A fitted model's guesses for real and hypothetical materials.

ML-r2SCAN+rVV10 run on non-crystalline Ge₅₄Te₁₉S₂₇ (at.%) (remark: a learned potential made the glass) finished: per-atom formation energy = 0.0 eV per atom
ML-r2SCAN run on amorphous Si53Mg32Fe15 oxynitride with 40% N (remark: a learned potential made the glass) finished: ε(0) = 9
ML-HSE06 with spin–orbit coupling run on Zn₀.₀₆₂₅Mg₀.₉₃₇₅S/Al₀.₈₇₅Ga₀.₁₂₅P₀.₆₈₇₅Sb₀.₃₁₂₅ heterojunction on GaAs(110) (remark: this method failed a lab check) finished: conduction band offset of Al₀.₈₇₅Ga₀.₁₂₅P₀.₆₈₇₅Sb₀.₃₁₂₅ with respect to Zn₀.₀₆₂₅Mg₀.₉₃₇₅S = -0.3 eV
ML-r2SCAN run on Hf2FeCoPt2Mg2 in P-4m2 finished: bulk elastic modulus = 140 GPa
ML-r2SCAN+rVV10 run on V(110) contact to monolayer MoSSe (Se side down) finished: unrelaxed separation energy per unit area = 1.8 J m-2
ML-r2SCAN+rVV10 run on amorphous Y53P26Ta14Sr7 oxide (remark: a learned potential made the glass) finished: elastic modulus = 87 GPa
ML-HSE06 run on AuAlGeSe4 in I-4 finished: estimated band gap E_g = 1.9 eV
ML-r2SCAN run on Co₂NiSi₆ in P-3m1 finished: ΔE_f = -0.4 eV per atom
ML-r2SCAN run on SiO₂/HfO₂ (amorphous, oxide dipole layer with Bi/Ca = 75/25) (remark: a learned potential made the glass; this method failed a lab check; the HfO2 is largely crystalline) finished: V_th shift = -0.81 V
ML-r2SCAN+rVV10 with HSE06 band edges run on LaScO₃(001) (orthorhombic perovskite structure) with a Fe(110) overlayer finished: electron Schottky barrier = 1.9 eV
ML-r2SCAN run on YMg₃Ga₂(11-1) surface in Cm finished: E_vac − E_F = 3.5 eV
ML-r2SCAN+rVV10 run on PbSn₅S₆ in C2/m finished: ΔE_f = -0.5 eV per atom
ML-r2SCAN+rVV10 run on Sr3Y3Br7Cl8 in C2/m, (001) surface finished: VBM depth below vacuum = 7.7 eV
ML-r2SCAN run on Hf3Ru2CuSn3 in R-3 finished: ΔE_f = -0.5 eV per atom
ML-r2SCAN+rVV10 with HSE06 band edges run on Pnma Sb2Se3(100) on Pmn21 Ag3PS4(100) finished: valence band offset of Sb₂Se₃ with respect to Ag₃PS₄ = 0.1 eV
an ML model of a dielectric-dependent hybrid with spin–orbit coupling run on BiScO₃/CaZrO₃ heterojunction on NaTaO₃(001) (remark: this method failed a lab check) finished: conduction band offset of CaZrO₃ with respect to BiScO₃ = 1.3 eV
ML-HSE06 with spin–orbit coupling run on Si₀.₉₆₈₇₅Sn₀.₀₃₁₂₅/Si₀.₆₂₅Ge₀.₃₇₅ heterojunction on GaAs(110) (remark: this method failed a lab check) finished: valence band offset of Si₀.₉₆₈₇₅Sn₀.₀₃₁₂₅ with respect to Si₀.₆₂₅Ge₀.₃₇₅ = -0.1 eV
ML-r2SCAN+rVV10 with HSE06 band edges run on fluorite-type NiSi₂(110) deposited on Y₃Ga₅O₁₂(100) [Ia-3d] (remark: this method failed a lab check) finished: electron Schottky barrier = 1.4 eV
ML-HSE06 with spin–orbit coupling run on InAs/Hg₀.₀₆₂₅Cd₀.₉₃₇₅Se heterojunction on CdSe(001) (remark: this method failed a lab check) finished: valence band offset of InAs with respect to Hg₀.₀₆₂₅Cd₀.₉₃₇₅Se = 0.7 eV
ML-r2SCAN run on Zn₂TeSe in P3m1 finished: static dielectric constant ε_0 = 10
ML-HSE06 with spin–orbit coupling run on AlAs0.5625Sb0.4375/Al0.4375Ga0.5625As on Al0.4375Ga0.5625P(110) (remark: this method failed a lab check) finished: valence band offset of AlAs₀.₅₆₂₅Sb₀.₄₃₇₅ with respect to Al₀.₄₃₇₅Ga₀.₅₆₂₅As = 0.5 eV
ML-r2SCAN run on MgZrPd₂Al₂ in P-42m finished: ω_p = 4.5 eV
ML-HSE06 with spin–orbit coupling run on In₀.₁₈₇₅Al₀.₆₂₅Ga₀.₁₈₇₅P/In₀.₅Al₀.₁₂₅Ga₀.₃₇₅P heterojunction on GaAs(001) (remark: this method failed a lab check) finished: conduction band offset of In₀.₅Al₀.₁₂₅Ga₀.₃₇₅P with respect to In₀.₁₈₇₅Al₀.₆₂₅Ga₀.₁₈₇₅P = 0.3 eV
ML-r2SCAN run on manganese silicide(210) surface in Pnma finished: γ_surf = 1.6 J m-2